Estimated by a model fitted to DFT

compound  method  remark  work of separation [J/m²]
Ti$_{2}$GaC(0001)/HgCdTe$_{2}$(100) [zincblende (110)] stack  surrogate r2SCAN+rVV10  this method failed a lab check: work of separation  2.7
ZrSi$_{2}$(001)/V$_{6}$Si$_{5}$(110) stack  surrogate r2SCAN+rVV10  -  3